Predictions of a model fitted to DFT for known or invented materials (not first-principles results):

Cu3InS4 (I-42m) / ML-r²SCAN+rVV10 / vibrational free energy (600 K): -140 meV/atom
MgCd4S5 (R3m) / ML-r²SCAN+rVV10 / formation energy with spin-orbit coupling: -0.96 eV/atom
Zr10V3As2Au6 (P63/mcm) / ML-r²SCAN+rVV10 / states at Fermi level with spin-orbit coupling: 0.610 per eV per atom
Ni4Zn3Ga (I4/mmm) / ML-DFT (r2SCAN) / colour CIELAB (L*): 78.5